Estimates, from a fitted model

Table. ML-estimated elastic modulus E [GPa].
Fe7As5.8Ta0.2O24 = 109
spinel Tm2MgS4 = 70
titanium tungsten carbide Ti0.36W0.64C = 513
In3Cu = 54
Ti6GaAs4 (Cmcm) = 192
samarium barium aluminum oxide Sm2BaAl2O7 = 239
Nb0.69Co2.31 intermetallic = 247
copper antimonide CuSb3 = 64
TiGa0.1Si1.9 = 261
Cr2GaB2 = 339
GaFe6SiC4 = 263
zirconium niobium gallium nitride Zr2Nb3Ga2N3 = 278
zinc carbide Zn2C = 212
Fe5Ga3 intermetallic = 144
Ti0.67V0.33C = 478
Li0.9Fe0.1 = 15.7
As0.98V0.02S = 18.3
SrAs2O6 = 157
SbSe = 45.7
RuNi5 = 242
Zr0.57W0.43C = 456
Cd0.3Mg0.7 intermetallic = 55
Ca3HfTi3O11 = 226
MnNb2 intermetallic = 173